Estimated by a model fitted to DFT

Compound & Symmetry & System & Functional & Result \\
\hline
m-ZrO2 & - & Mg on Zr's site next to interstitial Cu & ML-HSE06 & E_B (neutral) 6.06 eV \\
2H-WSe2 & - & Ti at a site normally held by W paired with C at a site normally held by Se at nearest-neighbour distance & ML-predicted HSE06 & binding energy of the -1 complex 0.19 eV \\
hexagonal La2O3 & P-3m1 & complex of Ca at a La site and Si replacing a La atom & estimated HSE06 & binding energy (positive if they attract) (Ca_La(-1) + Si_La(-1) → Ca_La–Si_La(-2)) 0.08 eV \\
θ-Al2O3 & - & Br substituting O and migrating via a O vacancy, q = +3 & ML-predicted r2SCAN & migration barrier 2.49 eV \\